Learned estimates of DFT results for possibly hypothetical materials:

[ML-r2SCAN+rVV10] Tl3USn2S6 (C2/m): valence-band density-of-states effective mass = 2.82 m_e
[ML-r2SCAN+rVV10 with HSE06 band edges] P42/nmc HfO2(101) on R-3c Ga2O3(10-11), fit 3: conduction band offset (HfO2 relative to Ga2O3) = 1.87 eV
[ML-r2SCAN + spin-orbit coupling] Li3AgTi2Se6 (C2/m): spin splitting of the valence band = 0.00 meV
[ML-r2SCAN+U] ZrCoAs2SeO7 (P3): bulk modulus = 32 GPa
[ML-r2SCAN meta-GGA] Sr6AsSb2 (P42/mnm): bandgap calculated with spin–orbit coupling (SOC) = 0.00 eV
[ML-r2SCAN meta-GGA] Ba2Sr6Se4SO3 (P2_1/m), temp. 300 K: lattice thermal conductivity at a grain size of 100 nm = 1.58 W/m-K
[ML-r2SCAN meta-GGA] SrAu (P6_3/mmc): reflectivity at the bottom of the spectral dip = 27.2 %
[ML-r2SCAN meta-GGA] ScCo4Ir (Pn-3): bulk modulus = 191 GPa